Neural-network predictions for known or invented materials (not simulated directly):

Task: estimate the ML-r²SCAN result for amorphous 43TiO2-31SiO2-26GeO2 (mol%) (remark: a learned potential made the glass).
Answer: estimated bandgap with tail states 3.25 eV

Task: estimate the ML-HSE result for a-SiO1.607N0.262 (remark: a learned potential made the glass).
Answer: estimated bandgap with tail states 5.09 eV

Q: What does ML-r²SCAN give for amorphous Si57Sr36Ti7 oxide (remark: a learned potential made the glass)?
A: The estimated bandgap with tail states is 3.47 eV.

Task: estimate the ML-r²SCAN result for amorphous As42Al31La27 oxide (remark: a learned potential made the glass).
Answer: estimated bandgap with tail states 3.87 eV